Rough figures, taken from calculations and perturbed at random

B1 magnesium monoxide, B_{Mg}–F_{O} | approximate HSE06 (remark: B_Mg–F_O can rearrange into a lower defect) | (0/-) thermodynamic transition level below the conduction band edge 0.13 eV
c-boron nitride, S_{N}–v_{N} | approximate HSE06 (remark: S_N–v_N(0) can rearrange into a lower defect; S_N–v_N can rearrange into a lower defect) | (+/0) thermodynamic transition level below the conduction band edge 1.89 eV
alpha-quartz germanium(IV) oxide, Al_{Ge}–N_{O} | approximate HSE06 | (-/2-) thermodynamic transition level below the conduction band edge 0.77 eV
β-gallium sesquioxide (C2/m), C_{O}–Ti_{Ga} | approximate HSE06 (remark: the host may rearrange around C_O–Ti_Ga(+5); C_O–Ti_Ga(+5) may not be converged) | (5+/3+) thermodynamic transition level below the conduction band edge 2.55 eV